Estimates for ideal, clean interfaces

{"formula": "film of bcc Nb (100) on tetragonal Nb4O5 (101)", "xc": "ML-r2SCAN+rVV10", "interfacial work of separation [J m⁻²]": 3.15}
{"formula": "film of cubic LaNi2 (100) on hexagonal WC (10-10)", "xc": "ML-r2SCAN+rVV10", "interfacial work of separation [J m⁻²]": 3.81}